ML estimates for real and hypothetical materials (not simulated directly)

| compound | space group | theory | result |
|---|---|---|---|
| Cs3TiF7 | P4/mbm | ML-r²SCAN | Young's modulus 29.4 GPa |
| SrBaTi2Al2 | P-3m1 | ML-r²SCAN | colour CIELAB (L*) 75.5 |
| MoRu2Ni9 | P4/mmm | ML-r²SCAN | interband ε2 (0.75 eV) 94 |
| Mg2Mn4InCo4Ge2 | Imm2 | ML-r²SCAN | rms Fermi velocity 3.09 ×10⁵ m/s |